Estimates for ideal, clean interfaces

1. ThNi2(0001)/HfB12(110) stack: ML-estimated r²SCAN+rVV10 work of separation 5.07 J/m²
2. CaZnF4(101)/B6As(0001) stack: ML-estimated r²SCAN+rVV10 work of separation 2.04 J/m²
3. LaH2(110)/Sb2AsS2(20-1) stack: ML-estimated r²SCAN+rVV10 (remark: this method failed a lab check: work of separation) work of separation 1.48 J/m²
4. Y-terminated aluminium diboride-structured YB2(0001)–Rh(111) interface: ML-estimated r²SCAN+rVV10 (remark: this method has passed no lab check, and failed one on pairs that react) work of separation 4.29 J/m²
5. TiAlN2(001) [rock salt (100)]/PtAl(110) stack: ML-estimated r²SCAN+rVV10 work of separation 2.5 J/m²
6. NbB2(10-11)/Nb3Pt(110) stack: ML-estimated r²SCAN+rVV10 work of separation 4.19 J/m²
7. Rh2P(111)/BaB2Se6(001) stack: ML-estimated r²SCAN+rVV10 (remark: this method failed a lab check: work of separation) work of separation 0.9 J/m²
8. zabuyelite-structured Li2CO3(001)–Rh(001) interface: ML-estimated r²SCAN+rVV10 (remark: this method failed a lab check: a work of adhesion's change between two substrates) work of separation 0.69 J/m²
9. Ta4N5(100)/LaAsTe(100) stack: ML-estimated r²SCAN+rVV10 (remark: this method failed a lab check: work of separation) work of separation 1.32 J/m²
10. P63/m Si3N4(10-10) on P-3m1 SrMg2Bi2(10-11): ML-estimated r²SCAN+rVV10 work of separation 1.74 J/m²
11. I-42d AgAlSe2(110) on Cmc21 Bi2GeO5(110): ML-estimated r²SCAN+rVV10 work of separation 1.05 J/m²
12. Na2S(111)/GeSe(100) stack: ML-estimated r²SCAN+rVV10 work of separation 0.32 J/m²
13. I41md NbP(103) on Fm-3m BaS(100): ML-estimated r²SCAN+rVV10 (remark: this method failed a lab check: work of separation) work of separation 0.64 J/m²
14. NbGa3(112)/HfS3(001) stack: ML-estimated r²SCAN+rVV10 (remark: this method failed a lab check: work of separation) work of separation 0.75 J/m²
15. Nb3Te4(10-10)/c-BN(100) stack: ML-estimated r²SCAN+rVV10 (remark: this method failed a lab check: work of separation) work of separation 1.71 J/m²
16. Mo3Si(110)/Pd(111) stack: ML-estimated r²SCAN+rVV10 work of separation 4.72 J/m²
17. NdTe(100)/Cr3Si(100) stack: ML-estimated r²SCAN+rVV10 work of separation 2.59 J/m²
18. Au(001) on Y2O3(110) (bixbyite structure): ML-estimated r²SCAN+rVV10 (remark: this method failed a lab check: a work of adhesion's change between two substrates) work of separation 1.05 J/m²
19. tetragonal HfO2(100)/Si2N2O(110) stack: ML-estimated r²SCAN+rVV10 work of separation 2.64 J/m²
20. hexagonal La(0001)/Hf3AlN(001) stack: ML-estimated r²SCAN+rVV10 work of separation 2.34 J/m²
21. Sr2Nb2O7(010)/Cu2S(101) stack: ML-estimated r²SCAN+rVV10 work of separation 0.49 J/m²
22. TiH2(101)/CdP2(100) stack: ML-estimated r²SCAN+rVV10 (remark: this method failed a lab check: work of separation) work of separation 0.93 J/m²
23. In2O3(0001) (corundum type)–NiAl(110) interface: ML-estimated r²SCAN+rVV10 (remark: this method failed a lab check: a work of adhesion's change between two substrates) work of separation 2.1 J/m²
24. F-43m ScPtSb(110) on Fd-3m Ge(110): ML-estimated r²SCAN+rVV10 work of separation 1.79 J/m²